Crystal; Method; Remark; Work of interfacial separation per unit area [J m-2]
TiAl(101) coating on Sc2Si2O7(110); ML-r2SCAN+rVV10; this method failed a lab check; 1.24